Surrogate-model predictions

Formula	Functional	Remark	Work of separation [J m-2]
V(110) on PbWO4(101) (scheelite structure)	ML-predicted r²SCAN+rVV10	this method failed a lab check: a work of adhesion's change between two substrates	2.14
tetragonal Ta₅Si₃(211) on hexagonal BaAgSb(10-10)	ML-predicted r²SCAN+rVV10	this method failed a lab check: work of separation	1.64